A fitted model's guesses for known or invented materials

When SrCaSeS in R3m, No. 160 is calculated with ML-r²SCAN+rVV10 and r²SCAN, the largest harvesting figure is 0.07 GPa.

We ran ML-r²SCAN on Ag2HgSiSe2O2 in C2, No. 5 and found that its largest harvesting figure is 4.17 GPa.

We ran ML-r²SCAN+rVV10 and r²SCAN on MgZn4Te4Se in Imm2 and found that its largest harvesting figure is 0.00 GPa.

When InAl4As5 in Imm2, No. 44 is calculated with ML-r²SCAN+rVV10 and r²SCAN, the largest harvesting figure is 0.00 GPa.